Estimates for ideal, clean interfaces

crystal & functional & remark & work of separation [J/m²] \\
\hline
Sc(0001) on Ta-ended TaN(0001) (ε-TaN structure) & ML-r2SCAN+rVV10 & this method has passed no lab check, and failed one on pairs that react & 4.28 \\
film of hafnium dihydride (101) on trititanium aluminide (0001) & ML-r2SCAN+rVV10 & - & 3.42 \\
film of niobium diboride (0001) on CaTi2O4(001) & ML-r2SCAN+rVV10 & - & 2.65 \\
film of calcium sulfide (100) on thorium oxyselenide (001) & ML-r2SCAN+rVV10 & - & 0.78 \\
film of Zr2InN(10-10) on tetragonal zirconia(101) & ML-r2SCAN+rVV10 & this method failed a lab check: work of separation & 1.03 \\
Pnma PdGe(011) on P21/c TaON(11-1) & ML-r2SCAN+rVV10 & this method failed a lab check: work of separation & 1.11 \\
film of iron monostannide (20-21) on Sr4P2O(110) & ML-r2SCAN+rVV10 & this method failed a lab check: work of separation & 0.85 \\
film of tungsten carbide (10-10) on silver aluminum selenide (110) & ML-r2SCAN+rVV10 & this method failed a lab check: work of separation & 1.17 \\
film of zinc oxide (10-10) on lithium telluride (111) & ML-r2SCAN+rVV10 & - & 1.01 \\
film of pentatungsten trisilicide (110) on tantalum disilicide (10-10) & ML-r2SCAN+rVV10 & - & 4.07 \\
film of silver iodide (110) on germanium selenide (001) & ML-r2SCAN+rVV10 & - & 0.24 \\
film of Nb3Te(100) on AuZn(110) & ML-r2SCAN+rVV10 & - & 2.74 \\
film of scandium diboride (0001) on AlB2-type yttrium disilicide (11-20) & ML-r2SCAN+rVV10 & - & 3.28 \\
film of potassium(100) on Ru4Si3(001) & ML-r2SCAN+rVV10 & - & 1.23 \\
P4/mmm Ba2Nb5O9(001) on Pm-3m TmMg(100) & ML-r2SCAN+rVV10 & - & 2.38 \\
film of titanium monoboride (210) on tungsten disulfide (0001) & ML-r2SCAN+rVV10 & this method failed a lab check: work of separation & 0.75 \\
CoAl(110) on BeAl2O4(101) (olivine structure) & ML-r2SCAN+rVV10 & this method failed a lab check: a work of adhesion's change between two substrates & 1.43 \\
film of calcium oxide (100) on BaHfN2(001) & ML-r2SCAN+rVV10 & - & 0.52 \\
Pm-3m PrCd(100) on P-3m1 Ta2C(0001) & ML-r2SCAN+rVV10 & - & 2.96 \\
film of beryllium oxide (0001)A on sodium bismuthate (0001) & ML-r2SCAN+rVV10 & - & 1.49 \\
calcium(111)/wurtzite-type gallium nitride (11−20) stack & ML-r2SCAN+rVV10 & this method failed its lab check & 2.14 \\
film of chromium aluminum carbide (0001) on dicobalt silicide (101) & ML-r2SCAN+rVV10 & - & 5.38 \\
film of molybdenum mononitride (11-20) on PtCoO2(0001) & ML-r2SCAN+rVV10 & - & 5.33 \\
film of protactinium nitride (100) on rhombohedral alumina(01-12) & ML-r2SCAN+rVV10 & this method failed a lab check: work of separation & 2.23 \\
film of PdCu3(100) on gallium phosphide (100) & ML-r2SCAN+rVV10 & this method failed a lab check: work of separation & 2.86 \\
film of NaScO2(10-14) on TaRuSb(110) & ML-r2SCAN+rVV10 & - & 1.05 \\
P-3m1 TiSe2(0001) on Pm-3m ZrRh3(110) & ML-r2SCAN+rVV10 & - & 1.94 \\
film of tantalum(111) on CaZn2As2(0001) & ML-r2SCAN+rVV10 & this method failed a lab check: work of separation & 2.89 \\
film of vanadium aluminum carbide (10-10) on molybdenum monocarbide (10-11) & ML-r2SCAN+rVV10 & - & 2.75 \\
film of scandium monogermanide (010) on aluminum phosphide (100) & ML-r2SCAN+rVV10 & this method failed a lab check: work of separation & 1.88 \\
platinum(001)/silicon carbide (10−10) (4H type) stack & ML-r2SCAN+rVV10 & this method failed its lab check & 3.99 \\
film of VRh3(100) on strontium dialuminate (110) & ML-r2SCAN+rVV10 & this method failed a lab check: work of separation & 2.13 \\